Machine-learning estimates:

With ML-HSE06, we obtain for Sr3Eu6Be2Te3O20 [P2_1, No. 4] a predicted bandgap energy of 1.17 eV.

With ML-HSE06, we obtain for Y4N3F [P-1, No. 2] a predicted bandgap energy of 0.00 eV.

Calculations on Sb2ZnF12 [P21] with ML-HSE06 yield a predicted bandgap energy of 6.20 eV.

With ML-HSE06, we obtain for Cr4GeSe8 [F-43m, No. 216] a predicted bandgap energy of 0.00 eV.

With ML-HSE06, we obtain for Sc2Mo4In3C3 [C2/c, No. 15] a predicted bandgap energy of 0.00 eV.

With ML-GW (G₀W₀@r2SCAN), we obtain for CsP3O8 [P-1, No. 2] a predicted bandgap energy of 9.08 eV.

With ML-GW (G₀W₀@r2SCAN), we obtain for Pb3NiNb2O9 [P-3m1, No. 164] a predicted bandgap energy of 3.10 eV.

Calculations on Ag2NiBr4 [P1] with ML-HSE06 yield a predicted bandgap energy of 2.70 eV.